Estimated by a model fitted to DFT

{"compound": "ErMg(100) grown on LiC(011)", "method": "ML-predicted r2SCAN+rVV10", "remark": "this method failed a lab check: work of separation", "interfacial work of separation [J/m2]": 1.34}
{"compound": "Pm-3n V3Ge(110) on F-43m LiZnP(110)", "method": "ML-predicted r2SCAN+rVV10", "remark": "this method failed a lab check: work of separation", "interfacial work of separation [J/m2]": 2.74}
{"compound": "GaAs(111)B grown on cubic ZnS(111)A", "method": "ML-predicted r2SCAN+rVV10", "interfacial work of separation [J/m2]": 1.88}
{"compound": "PdAs2(110) grown on Ta2B(001)", "method": "ML-predicted r2SCAN+rVV10", "interfacial work of separation [J/m2]": 3.43}
{"compound": "V2C(111) (ζ-Fe2N structure)/Tl(0001) interface", "method": "ML-predicted r2SCAN+rVV10", "remark": "this method has passed no lab check, and failed one on pairs that react", "interfacial work of separation [J/m2]": 1.87}
{"compound": "Ca2Ge(011) grown on BaZrO3(110)", "method": "ML-predicted r2SCAN+rVV10", "interfacial work of separation [J/m2]": 0.98}
{"compound": "Cu(001) on ScPO4(100) (zircon structure)", "method": "ML-predicted r2SCAN+rVV10", "remark": "this method failed a lab check: a work of adhesion's change between two substrates", "interfacial work of separation [J/m2]": 0.72}
{"compound": "Pt(001) on ReB2(10−10) (rhenium diboride structure)", "method": "ML-predicted r2SCAN+rVV10", "remark": "this method has passed no lab check, and failed one on pairs that react", "interfacial work of separation [J/m2]": 5.26}
{"compound": "Ga2O3(100) (β-gallia structure)/Ni(001) interface", "method": "ML-predicted r2SCAN+rVV10", "remark": "this method failed a lab check: a work of adhesion's change between two substrates", "interfacial work of separation [J/m2]": 1.24}
{"compound": "Ta2Se(001) grown on Mo5Si3(110)", "method": "ML-predicted r2SCAN+rVV10", "interfacial work of separation [J/m2]": 1.29}
{"compound": "Mo2C(010) grown on Mg3Sb2(0001)", "method": "ML-predicted r2SCAN+rVV10", "remark": "this method failed a lab check: work of separation", "interfacial work of separation [J/m2]": 2.39}
{"compound": "MoP(10-10) grown on Ru2B3(10-12)", "method": "ML-predicted r2SCAN+rVV10", "interfacial work of separation [J/m2]": 3}
{"compound": "Zr5Ge3(10-10) grown on Zr(10-11)", "method": "ML-predicted r2SCAN+rVV10", "interfacial work of separation [J/m2]": 3.4}
{"compound": "LuPO4(110) grown on BaCu2S2(001)", "method": "ML-predicted r2SCAN+rVV10", "interfacial work of separation [J/m2]": 0.55}
{"compound": "NbIr3(100) grown on Ni3S2(10-11)", "method": "ML-predicted r2SCAN+rVV10", "interfacial work of separation [J/m2]": 3.58}
{"compound": "Fd-3m Mg2GeO4(111) on Fddd Ag2SeO4(001)", "method": "ML-predicted r2SCAN+rVV10", "interfacial work of separation [J/m2]": 1.92}
{"compound": "MgAu(110) grown on CoSi2(111)", "method": "ML-predicted r2SCAN+rVV10", "interfacial work of separation [J/m2]": 2.17}
{"compound": "Ba3SnO(111) grown on In(101)", "method": "ML-predicted r2SCAN+rVV10", "interfacial work of separation [J/m2]": 1.39}
{"compound": "MgB2(10-11) grown on MgWO4(010)", "method": "ML-predicted r2SCAN+rVV10", "remark": "this method failed a lab check: work of separation", "interfacial work of separation [J/m2]": 0.78}
{"compound": "ScSb(100) grown on TaN(10-11) [P-62m]", "method": "ML-predicted r2SCAN+rVV10", "interfacial work of separation [J/m2]": 1.8}
{"compound": "NdPt2(100) grown on GdScO3(100)", "method": "ML-predicted r2SCAN+rVV10", "remark": "this method failed a lab check: work of separation", "interfacial work of separation [J/m2]": 1.93}
{"compound": "Co2FeAl(110) grown on ZrTe3(001)", "method": "ML-predicted r2SCAN+rVV10", "interfacial work of separation [J/m2]": 1.59}
{"compound": "Pmmn Cu3Al(001) on Pm-3m Ni3Si(111)", "method": "ML-predicted r2SCAN+rVV10", "interfacial work of separation [J/m2]": 3.8}
{"compound": "TiSi2(010) [Cmcm] grown on LaRh(111)", "method": "ML-predicted r2SCAN+rVV10", "interfacial work of separation [J/m2]": 2.84}